Output of a DFT surrogate (not simulated directly).

Zn3MoN4 [Pmn21], Mo on N's site / ML-r2SCAN with HSE06 band edges (remark: further charges may be stable) / transition level above valence band (+1/0): 2.3 eV